{"compound": "BeIn2S4", "space_group": "Pnma, #62", "system": "(101)-oriented surface, from the bulk band edges", "method": "ML-HSE06 hybrid DFT", "VBM depth below vacuum [eV]": 7.2}
{"compound": "γ-nickel", "system": "dilute Sn solute", "method": "ML-r2SCAN meta-GGA", "solution energy relative to the elemental solute [eV]": 0.1}